Approximate values: calculated results with some random noise added.

In the approximate r2SCAN (VASP, relaxed, force limit: 0.01) description of S substituting for Si in atomic plane 4 of the interface between amorphous Ti0.33(Si,Ge)0.67 and Si0.5Ge0.5 (site 1, coordinated by 1 Ge and 3 Si, sample 4), the segregation energy from the bulk is about -0.4 eV.
As for the Ga_Si point defect in layer 1 of Si0.5Ge0.5/a-Ti0.62(Si,Ge)0.38 interface sample 3 (site 1, coordination environment: 3 Ti, 2 Ge, 1 Si), the segregation energy from the bulk with approximate r2SCAN (Ansatz, on VASP's structure) comes out at about -0.59 eV.
System: Ga substituting for Si in atomic plane 3 of the interface between amorphous Ti0.50(Si,Ge)0.50 and Si0.5Ge0.5 (site 1, coordinated by 3 Ge and 1 Si, sample 17); functional: approximate r2SCAN (VASP, relaxed); segregation energy from the bulk: about -0.20 eV.
For reference, the approximate r2SCAN (VASP, relaxed) segregation energy from the bulk for the Ga-doped a-Ti0.50(Si,Ge)0.50/Si0.5Ge0.5 interface (sample 4, dopant on Si site 11 of the film, next to 6 Ti, 1 Ge and 2 Si) is -0.15 eV.
Estimated segregation energy from the bulk for Ga for Si in plane 2 (site 1, with 4 Si as neighbours) at a contact of amorphous Ti0.33Si0.67 on Si, sample 2 (approximate r2SCAN (VASP, unrelaxed)): about -0.1 eV.
The segregation energy from the bulk that approximate HSE06+SOC assigns to P for Si in plane 5 (site 1, with 4 Si as neighbours) at a contact of amorphous Ti0.50Si0.50 on Si, sample 11 is about -0.4 eV.
The entry for As for Ge in plane 4 (site 3, with 1 Ge and 3 Si as neighbours) at a contact of amorphous Ti0.50(Si,Ge)0.50 on Si0.5Ge0.5, sample 6 records the approximate HSE06 (VASP, unrelaxed) segregation energy from the bulk as -0.38 eV.
If approximate r2SCAN (VASP, relaxed, force limit: 0.01) is used for sample 2 of silicon contacted by amorphous Ti0.33Si0.67 with the Si atom at site 3 of plane 1 (adjacent to 2 Ti and 4 Si) replaced by Ga, the resulting segregation energy from the bulk is -1.13 eV.
The predicted segregation energy from the bulk for the Ga_Si defect at film site 5 of Si/a-Ti0.50Si0.50 interface sample 9 (coordination environment: 7 Ti, 1 Si), using approximate HSE06 (VASP, unrelaxed), is -0.84 eV.
For S substituting for Si in atomic plane 1 of the interface between amorphous Ti0.50(Si,Ge)0.50 and Si0.5Ge0.5 (site 1, coordinated by 2 Ge and 2 Si, sample 11), the approximate r2SCAN (VASP, relaxed) segregation energy from the bulk is about -1.48 eV.
